Crystal, Symmetry, Case, Theory, Remark, Result
"H-N-B-C glass (27 at.% N, 26 at.% B and 5 at.% C, balance H, 2.007 g/cc)", -, -, ML-r2SCAN, a learned potential made the glass, static k value 5.46
Mg2Nb3O8, C2/m, -, ML-r2SCAN+U and HSE06, -, clamped-ion dielectric permittivity ε(∞) 5.23
MgWB, Cmcm, (010) surface, ML-r2SCAN, -, surface formation energy 0.83 J/m²
amorphous Be2In2O5/4H-SiC gate stack, -, -, ML-r2SCAN with hybrid band edges, a learned potential made the glass; this method failed a lab check, conduction band offset (insulator relative to the semiconductor) -1.43 eV
Li(110) on CaO(110) (rock salt structure), -, -, ML-r2SCAN+rVV10 with HSE06 band edges, -, n-type Schottky barrier height 1.21 eV
amorphous Y54Al46 oxide, -, -, ML-r2SCAN, a learned potential made the glass, estimated E_g (with band tails) 4.17 eV
amorphous Si51Mo49 oxide, -, -, ML-r2SCAN+rVV10, a learned potential made the glass, energy of formation ΔE_f -2.57 eV atom⁻¹
TaAl3 on top of ZnO (000-1), -, -, ML-r2SCAN, -, interfacial energy γ -3.39 J/m²
P21/m V2O5(001) on F-43m ZnSe(110), -, -, ML-r2SCAN+rVV10 with HSE06 band edges, -, valence band discontinuity ΔE_v (positive if higher in the film) -2.47 eV
cubic ZnS (110) on top of SrTiO3 (100), -, -, ML-r2SCAN+rVV10, this method failed a lab check, ideal work of separation (W_sep) 0.64 J/m²
PbIn2NF5, Pmn21, -, ML-r2SCAN+rVV10, -, incompressibility 81 GPa
PtRe on an amorphous ZrO2 substrate, -, -, ML-r2SCAN, a learned potential made the glass; this method failed a lab check, effective work function 4.63 eV